amorphous hafnium zirconium aluminum bismuth oxide (Zr/(Hf+Zr+Al+Bi) = 0.3, Al/(Hf+Zr+Al+Bi) = 0.2, Bi/(Hf+Zr+Al+Bi) = 0.15) | ML-r²SCAN (remark: a learned potential made the glass) | static dielectric constant 19.9
C12H11N3S4 [P21] | ML-r2SCAN+rVV10 | electron effective mass 6.6 m₀
Im-3m Fe(100) deposited on I-42d CuBS2(110) | ML-r2SCAN+rVV10 with HSE06 band edges (remark: this method failed a lab check) | electron injection barrier 1.29 eV
Na2BeGe4Cl12 [R3] | ML-HSE06 | predicted bandgap energy 4.78 eV
crystalline Mo3WN4 deposited on a-HfO2, with 4.5 interfacial O atoms per nm² | ML-r²SCAN (remark: a learned potential made the glass; this method failed a lab check) | effective workfunction Φ_eff 4.97 eV
a-NbON (29.9 at.% Nb, 61 at.% O and 9.1 at.% N) | ML-r2SCAN+rVV10 (remark: a learned potential made the glass) | density ρ 4.48 g/cc
a-Se-Ge-Sb-Te (38 at.% Ge, 7 at.% Sb and 7 at.% Te, balance Se) | ML-r2SCAN+D3 (remark: a learned potential made the glass) | formation energy -0.12 eV atom⁻¹
CeRhCd [Cmcm] | ML-r²SCAN | predicted bandgap energy 0.00 eV